# Properties predicted by machine learning for known or invented materials (not simulated directly)

triclinic C34H22Cl6S14Zn4 (space group P-1) by ML-r2SCAN+rVV10 => DOS effective mass m*_DOS (holes) 8.0 m0
hexagonal K3Ba3Al8Ge3As7 (space group P63/mmc) by ML-r2SCAN+rVV10 => conduction-band effective mass parallel to the ab plane 0.42 m0
MnSc2Se6 (space group C2/m) by ML-r2SCAN+rVV10 => spin polarisation of the current 17 %
orthorhombic NaTeF5(110) slab (space group Pnma), from the bulk band edges by ML-r2SCAN+rVV10 => electron affinity (EA) 2.33 eV
triclinic K4PbO4 (space group P-1), at 300 K by ML-r²SCAN => lattice thermal conductivity along the c axis 1.18 W/(m·K)
triclinic K5Rb3Na9La2 (space group P-1) by ML-r²SCAN => D_calc 1.67 g/cc
Sc6MgPd3 (space group P21/m) by ML-r²SCAN => DOS(EF) 0.83 per eV per atom
hexagonal Co3Sn2Si (space group P6/mmm) by ML-r²SCAN => elastic modulus 214 GPa
cubic Y4LaGa12 (space group Im-3m) by ML-r²SCAN => imaginary part of the dielectric constant due to interband transitions at 0.75 eV 58
tetragonal Zr2Ga2In (space group P4/mbm) by ML-r²SCAN => ρ × λ (best axis) 20.2 ×10⁻¹⁶ Ω m²
tetragonal ScHfTaO6 (space group P42nm) by ML-HSE06 => optical birefringence 0.108
tetragonal LaAg2GeS4 (space group I41/a) by ML-r²SCAN => real permittivity ε′ at 633 nm 7.3